{"formula": "KMnP2S7", "sg": "C2", "case": "at a temperature of 300 K", "xc": "ML-r²SCAN", "c-axis lattice thermal conductivity [W/(m·K)]": 0.4}
{"formula": "Zn2Si4Po3PbO14", "sg": "P42/mnm", "case": "at a temperature of 300 K", "xc": "ML-r²SCAN", "c-axis lattice thermal conductivity [W/(m·K)]": 1.6}
{"formula": "CdBeS2", "sg": "I-42d", "case": "at a temperature of 300 K", "xc": "ML-r2SCAN+rVV10", "c-axis lattice thermal conductivity [W/(m·K)]": 8}
{"formula": "Al7Ga7Se20", "sg": "Pc", "case": "at a temperature of 300 K", "xc": "ML-r2SCAN+rVV10", "c-axis lattice thermal conductivity [W/(m·K)]": 2.9}
{"formula": "Mg2ThS4", "sg": "Imma", "case": "at 300 K", "xc": "ML-r2SCAN+rVV10", "c-axis lattice thermal conductivity [W/(m·K)]": 4}
{"formula": "SrCd2Ga6Se6O6", "sg": "P1", "case": "at a temperature of 300 K", "xc": "ML-r2SCAN+rVV10", "c-axis lattice thermal conductivity [W/(m·K)]": 1.1}
{"formula": "Nd4Ti3O12", "sg": "Pm", "case": "at a temperature of 300 K", "xc": "ML-r²SCAN", "c-axis lattice thermal conductivity [W/(m·K)]": 2.2}
{"formula": "SrNdRuO6", "sg": "P312", "case": "at a temperature of 300 K", "xc": "ML-r²SCAN", "c-axis lattice thermal conductivity [W/(m·K)]": 1.7}
{"formula": "TlCrP2S7", "sg": "C2", "case": "at 300 K", "xc": "ML-r²SCAN", "c-axis lattice thermal conductivity [W/(m·K)]": 0.4}
{"formula": "Be6ZnRu2O12", "sg": "C2/m", "case": "at 300 K", "xc": "ML-r²SCAN", "c-axis lattice thermal conductivity [W/(m·K)]": 16}
{"formula": "Na3Sc(AlO3)2", "sg": "P21/c", "case": "at a temperature of 300 K", "xc": "ML-r²SCAN", "c-axis lattice thermal conductivity [W/(m·K)]": 4}
{"formula": "Zn2TiF8", "sg": "C2/m", "case": "at a temperature of 300 K", "xc": "ML-r²SCAN", "c-axis lattice thermal conductivity [W/(m·K)]": 2.9}
{"formula": "YIn3(BO3)4", "sg": "P-1", "case": "at a temperature of 300 K", "xc": "ML-r²SCAN", "c-axis lattice thermal conductivity [W/(m·K)]": 7}
{"formula": "Mg8In7WF40", "sg": "C2", "case": "at a temperature of 300 K", "xc": "ML-r2SCAN+rVV10", "c-axis lattice thermal conductivity [W/(m·K)]": 2.5}
{"formula": "LiAlF4", "sg": "I41/a", "case": "at a temperature of 300 K", "xc": "ML-r²SCAN", "c-axis lattice thermal conductivity [W/(m·K)]": 5}
{"formula": "PaSe2Br2", "sg": "C2/m", "case": "at a temperature of 300 K", "xc": "ML-r2SCAN+rVV10", "c-axis lattice thermal conductivity [W/(m·K)]": 0.8}
{"formula": "GeMn2F6", "sg": "P42/mnm", "case": "at a temperature of 300 K", "xc": "ML-r2SCAN+U", "c-axis lattice thermal conductivity [W/(m·K)]": 2.4}
{"formula": "HoSF", "sg": "P4/nmm", "case": "at 300 K", "xc": "ML-r²SCAN", "c-axis lattice thermal conductivity [W/(m·K)]": 4}
{"formula": "Na3Y3Bi2Pd3S12", "sg": "P-1", "case": "at a temperature of 300 K", "xc": "ML-r2SCAN+rVV10", "c-axis lattice thermal conductivity [W/(m·K)]": 0.8}
{"formula": "AgBaF4", "sg": "C2/m", "case": "at a temperature of 300 K", "xc": "ML-r²SCAN", "c-axis lattice thermal conductivity [W/(m·K)]": 1.8}
{"formula": "ZnSiO3", "sg": "P21/c", "case": "at a temperature of 300 K", "xc": "ML-r2SCAN+U", "c-axis lattice thermal conductivity [W/(m·K)]": 4}
{"formula": "Cu3F8", "sg": "P21/c", "case": "at a temperature of 300 K", "xc": "ML-r²SCAN", "c-axis lattice thermal conductivity [W/(m·K)]": 2.1}
{"formula": "AgNiCoF6", "sg": "P-31c", "case": "at a temperature of 300 K", "xc": "ML-r2SCAN+U", "c-axis lattice thermal conductivity [W/(m·K)]": 1.4}
{"formula": "Sr3OTe2", "sg": "Pnma", "case": "at 300 K", "xc": "ML-r2SCAN+rVV10", "c-axis lattice thermal conductivity [W/(m·K)]": 1.5}
{"formula": "Ag4HfTe4", "sg": "I-42m", "case": "at a temperature of 300 K", "xc": "ML-r2SCAN+rVV10", "c-axis lattice thermal conductivity [W/(m·K)]": 0.8}
{"formula": "BaCoF6", "sg": "R-3", "case": "at a temperature of 300 K", "xc": "ML-r2SCAN+U", "c-axis lattice thermal conductivity [W/(m·K)]": 2.0}
{"formula": "Ba4Sr2MnSiO12", "sg": "C2/m", "case": "at a temperature of 300 K", "xc": "ML-r²SCAN", "c-axis lattice thermal conductivity [W/(m·K)]": 1.3}
{"formula": "Sn3W(AsO4)6", "sg": "R3", "case": "at 300 K", "xc": "ML-r²SCAN", "c-axis lattice thermal conductivity [W/(m·K)]": 1.2}
{"formula": "NiAl2ZrO6", "sg": "C2/c", "case": "at a temperature of 300 K", "xc": "ML-r2SCAN+U", "c-axis lattice thermal conductivity [W/(m·K)]": 12}
{"formula": "Sr2O(O3)", "sg": "P42", "case": "at 300 K", "xc": "ML-r²SCAN", "c-axis lattice thermal conductivity [W/(m·K)]": 2.7}
{"formula": "PrSI", "sg": "Pmmn", "case": "at a temperature of 300 K", "xc": "ML-r2SCAN+rVV10", "c-axis lattice thermal conductivity [W/(m·K)]": 0.5}
{"formula": "Li2Nb2OS3", "sg": "P3m1", "case": "at 300 K", "xc": "ML-r²SCAN", "c-axis lattice thermal conductivity [W/(m·K)]": 3.2}